Neural-network predictions for known or invented materials:

crystal	symmetry	system	theory	remark	result
cadmium phosphite	R$\bar{3}$	-	ML-r2SCAN	-	hole effective mass along the c axis 4.2 mₑ
La11Sc6In8Ir3	I4/mmm	-	ML-r2SCAN	-	zero-point vibrational energy (ZPVE) 19.6 meV per atom
Sr$_3$TeS$_2$	Immm	-	ML-r2SCAN+rVV10 shifted to the HSE06 gap	-	E$_{onset}$ (direct absorption, α = 1/μm) 3.22 eV
Ni-V-Au compound Ni$_2$VAu	Fm$\bar{3}$m	-	ML-r2SCAN	-	R(633 nm) 61.5 %
BaAl2O4	P21	interstitial O, in the growth that favours it most	ML-r2SCAN with HSE06 band edges	further charges may be stable	formation energy at the VBM for charge state -1 5.11 eV
AlBa$_3$S$_4$F	Pnma	-	ML-r2SCAN+SOC	-	spin-orbit-induced spin splitting in the conduction band 0.0 meV
SeSb	P2$_1$2$_1$2$_1$	-	ML-r2SCAN+rVV10 shifted to the HSE06 gap	-	optical absorption coefficient for vertical transitions at a wavelength of 589 nm 20.1 per μm
In5Sn2Bi	P21/c	-	ML-r2SCAN	-	total magnetic moment per atom 0.000 μB/atom